{"compound": "Ba₄Bi₁₈La₂Pt₂Rh", "space_group": "P3̄m1", "method": "ML-r2SCAN+rVV10", "formation energy [eV atom⁻¹]": -0.60}
{"compound": "ZnSiP2", "space_group": "P-4m2", "method": "ML-r2SCAN", "formation energy [eV atom⁻¹]": -0.35}
{"compound": "InMn₄N₈", "space_group": "F4̄3m", "method": "ML-r2SCAN", "formation energy [eV atom⁻¹]": -0.07}
{"compound": "CFeGaLa₂", "space_group": "P4/mmm", "method": "ML-r2SCAN", "formation energy [eV atom⁻¹]": -0.31}